{"compound": "Tl4WF7", "space_group": "C2/m", "method": "ML-r²SCAN+U", "hole effective mass mh* [m_0]": 14}
{"compound": "Ba6As2PdSe", "space_group": "Pmmm", "method": "ML-r²SCAN+rVV10", "estimated band gap [eV]": 0.0}
{"compound": "Cd3Hg9Sb3IrO24", "space_group": "P1", "method": "ML-r2SCAN meta-GGA", "ΔEf [eV per atom]": -0.8}
{"compound": "monolayer Bi2Se3 on Bi(0001)", "method": "ML-r²SCAN+rVV10", "work per unit area to rigidly separate the interface [J/m2]": 0.3}